Estimates for ideal, clean interfaces

ML-r²SCAN+rVV10 gives InS(100) (Pnnm) with a NaLuS<sub>2</sub>(10-14) (R-3m) overlayer a work per unit area to separate the interface into two free surfaces of 0.47 J/m^2.